Surrogate-model predictions

Crystal & Symmetry & System & Method & Remark & Result \\
\hline
wurtzite GaN & P63mc & one Be atom in an interstitial position and Ti occupying one Ga site on neighbouring sites & surrogate HSE06 & shallow levels aren't counted & ε(+3/+2) − E_V 1.65 eV \\
c-Si & - & single Na interstitial as a nearest neighbour of O at a site normally held by Si & estimated HSE06 & shallow levels aren't counted & 0/-1 ionization level above the VBM 1.03 eV \\
wurtzite AlN & - & Sn_Al-Zn_Al complex & ML-predicted HSE06 & shallow levels aren't counted & transition level for +1/0 relative to the VBM 0.41 eV \\
HfZrO4 & Pc & F on O's site next to interstitial Na, an ordered alloy & surrogate HSE06 & shallow levels aren't counted & location of ε(+2/0) above the valence band edge 4.94 eV \\
monoclinic ZrO2 & - & Y substituting for Zr as a nearest neighbour of one B atom in place of a host Zr atom & surrogate HSE06 & shallow levels aren't counted & location of ε(0/-2) above the valence band edge 1.42 eV \\
zinc-blende SiGe & - & Na_Ge-Be_i complex, an ordered alloy & estimated HSE06 & shallow levels aren't counted & transition level above valence band (+1/0) 0.27 eV \\
β-Ga₂O₃ & C2/m, monoclinic & pair made of scandium substituting for gallium and the vanadium interstitial & surrogate HSE06 & shallow levels aren't counted & donor level (+1/0) above E_v 3.91 eV \\
cubic GaP & - & 1NN complex of the Ga vacancy with substitutional K on the Ga site & ML-HSE06 & shallow levels aren't counted & ε(-4/-5) referenced to the valence band edge 2.24 eV \\
α-Al2O3 & R-3c & complex of copper on the aluminum site and iron at an aluminum site & ML-predicted HSE06 & shallow levels aren't counted & position of the -1/-2 level above the VBM 4.01 eV \\
3C-SiC & F-43m & Al_C substitution next to Bi at a C site & ML-HSE06 & shallow levels aren't counted & location of ε(+1/0) above the valence band edge 1.25 eV \\
C & Fd-3m & O on C's site next to interstitial N & estimated HSE06 & shallow levels aren't counted & ε(+1/0) above the valence band maximum 1.8 eV \\
polar orthorhombic HfO2 & - & Ag at a Hf site paired with a Mg_Hf substitution & ML-estimated HSE06 & shallow levels aren't counted & transition level for -2/-3 relative to the VBM 1.64 eV \\
zircon-type HfSiO4 & - & Zr on the Si sublattice next to a single La atom replacing Hf & surrogate HSE06 & shallow levels aren't counted & 0/-1 ionization level above the VBM 0.66 eV \\
hexagonal La2O3 & - & first-neighbour pair formed by one N atom in place of a host O atom and Ta substituting for La & surrogate HSE06 & shallow levels aren't counted & thermodynamic +4/+3 level above the valence band 1.88 eV \\